Surrogate-model predictions

Formula, Space group, Case, Method, Remark, Result
monoclinic HfO2, -, In-for-Hf substitution next to the Cr interstitial, ML-predicted HSE06, shallow levels aren't counted, (0/−) charge transition level above the VBM 4.05 eV
monoclinic ZrO2, "P21/c, #14", Zn-for-Zr substitution next to the Zr vacancy, ML-predicted HSE06, shallow levels aren't counted, (0/−) charge transition level above the VBM 1.35 eV
4H-SiC, -, Au-for-Si substitution next to a B-for-Si substitution, estimated HSE06, -, "binding energy of the complex (Au_Si[0] + B_Si[−] ⇌ (Au_Si–B_Si)[−], > 0 is attractive) 0.33 eV"
cubic diamond (C), -, substitutional Au dopant next to a C self-interstitial, ML-estimated HSE06, shallow levels aren't counted, (+/0) charge transition level above the VBM 1.78 eV
sapphire (Al2O3), -, Cd-for-Al substitution next to a Zr-for-Al substitution, estimated HSE06, shallow levels aren't counted, (0/−) charge transition level above the VBM 6.6 eV
HfZrO4, Pc, "Ga on O's site next to In on Hf's site, an ordered alloy", ML-estimated HSE06, -, "binding energy of the complex (Ga_O[3+] + In_Hf[−] ⇌ (Ga_O–In_Hf)[2+], > 0 is attractive) 1.21 eV"
wurtzite GaN, "P63mc, #186", "diffusion of Ga-site Nb via Ga vacancies, 1- charge state", ML-HSE06, -, migration barrier 2.79 eV
β-Ga2O3, -, As-for-Ga substitution next to a S-for-O substitution, ML-predicted HSE06, -, "binding energy of the complex (As_Ga[2+] + S_O[0] ⇌ (As_Ga–S_O)[2+], > 0 is attractive) 0.15 eV"
hexagonal La2O3, "P-3m1, #164", "Cu interstitial migration, 1- charge state", ML-r2SCAN, -, migration barrier 0.79 eV
c-In2O3, -, Ni-for-In substitution next to a Zn-for-In substitution, ML-predicted HSE06, -, "binding energy of the complex (neutral pair from neutral constituents, > 0 is attractive) 0.76 eV"